Q: What does ML-r²SCAN with HSE06 band edges give for substitutional cerium on the lutetium site (Ce_Lu) in BaLu4O17Si5 (P21/m) (in the growth that favours it most) (remark: further charges may be stable)?
A: The E_form (E_F at midgap) is 0.1 eV.

Task: estimate the ML-r²SCAN with HSE06 band edges result for interstitial La in LaVO3 (P21/c) (in the growth that favours it most) (remark: further charges may be stable).
Answer: E_form (E_F at midgap) 6.3 eV